According to ML-r2SCAN, Au2PdZn8 (Imm2, orthorhombic) has a cohesive energy (E_coh) of 2.26 eV per atom. At the ML-r2SCAN+rVV10 level, Si2Te3 (C2/m, monoclinic) shows a cohesive energy (E_coh) of 3.43 eV per atom. At the ML-r2SCAN level, AlBP4Zn (C222, orthorhombic) shows a cohesive energy (E_coh) of 3.81 eV per atom. At the ML-r2SCAN+rVV10 level, Na12Fe12Mo7SeO48 (R-3) shows a cohesive energy (E_coh) of 5.10 eV per atom. According to ML-r2SCAN, HfTi2S (Pnma) has a cohesive energy (E_coh) of 5.60 eV per atom. At the ML-r2SCAN+rVV10 level, C10H16BrNO4 (P2_1/m, monoclinic) shows a cohesive energy (E_coh) of 4.48 eV per atom. At the ML-r2SCAN level, Ca7Ce8Os8AuH48 (R3m) shows a cohesive energy (E_coh) of 3.75 eV per atom. At the ML-r2SCAN level, Co4MnV3 (Cmmm, orthorhombic) shows a cohesive energy (E_coh) of 4.68 eV per atom. According to ML-r2SCAN, In3Pd3Pt2 (P-62m, hexagonal) has a cohesive energy (E_coh) of 4.40 eV per atom. At the ML-r2SCAN level, SrPrY2S4 (P2/m) shows a cohesive energy (E_coh) of 5.54 eV per atom. At the ML-r2SCAN level, MgS8Ti4 (C2/m, monoclinic) shows a cohesive energy (E_coh) of 5.00 eV per atom. At the ML-r2SCAN level, Ag8Rh3 (C2/m, monoclinic) shows a cohesive energy (E_coh) of 3.45 eV per atom. At the ML-r2SCAN level, Au6Pd3Sc5Zn15 (P-31m, trigonal) shows a cohesive energy (E_coh) of 3.05 eV per atom. According to ML-r2SCAN+rVV10, Li4Ba3As4 (Immm) has a cohesive energy (E_coh) of 3.44 eV per atom. According to ML-r2SCAN, Al4Co3Sc2Si7 (Cmce, orthorhombic) has a cohesive energy (E_coh) of 4.79 eV per atom. According to ML-r2SCAN, Co4NiPd2 (Cmmm, orthorhombic) has a cohesive energy (E_coh) of 4.48 eV per atom. At the ML-r2SCAN level, AgAu2InMg2Y3 (Amm2, orthorhombic) shows a cohesive energy (E_coh) of 3.79 eV per atom. According to ML-r2SCAN, Hg4PuSr2U (P2/m, monoclinic) has a cohesive energy (E_coh) of 2.26 eV per atom. At the ML-r2SCAN+rVV10 level, AlCa3O3P (P6_3/mmc, hexagonal) shows a cohesive energy (E_coh) of 5.51 eV per atom. According to ML-r2SCAN+rVV10, BiK3Sb2Sn (Cm, monoclinic) has a cohesive energy (E_coh) of 2.51 eV per atom. At the ML-r2SCAN level, CuGa2SrY (Imm2, orthorhombic) shows a cohesive energy (E_coh) of 3.55 eV per atom. According to ML-r2SCAN, GeP3Sc8Se4 (R-3m, rhombohedral) has a cohesive energy (E_coh) of 5.29 eV per atom. At the ML-r2SCAN level, NPTi3 (P6_3/mmc, hexagonal) shows a cohesive energy (E_coh) of 5.82 eV per atom. At the ML-r2SCAN level, Cu2GeRu2Si (P-3m1, trigonal) shows a cohesive energy (E_coh) of 5.01 eV per atom.